Calculated results with some random noise added

* 2H-AlN, carbon replacing a nitrogen atom: approximate HSE06 transition level for 0/-1 relative to the VBM 1.62 eV
* β-Si3N4 (P63/m), C_Si-Mg_Si pair: approximate HSE06 (remark: the host may rearrange around C_Si–Mg_Si(+1)) ε(+1/0) − E_V 0.43 eV
* wurtzite GaN (P63mc), Mn substituting for Ga next to substitutional O on the N site: approximate HSE06 CBM-referenced depth of ε(+1/0) 2.16 eV
* bulk 2H-WS2, single Cl atom replacing S adjacent to N substituting for S: approximate HSE06 fixed-charge binding energy (q = 0) 0.62 eV